Estimated by a model fitted to DFT

When Co on C's site next to interstitial H in 4H-SiC (P63mc) is calculated with ML-predicted hybrid DFT (HSE06), the binding energy (positive if they attract) (Fermi level at the conduction band's bottom) is 0.2 eV.
When Ag on Hf's site next to In on Hf's site in monoclinic HfO2 (P21/c) is calculated with surrogate hybrid DFT (HSE06), the binding energy (positive if they attract) (Ag_Hf(-1) + In_Hf(-1) → Ag_Hf–In_Hf(-2)) is 0.2 eV.
We ran ML-hybrid DFT (HSE06) on Cu on Al's site next to interstitial C in α-Al2O3 (R-3c) (remark: shallow levels aren't counted) and found that its transition level above valence band (-2/-4) is 6.21 eV.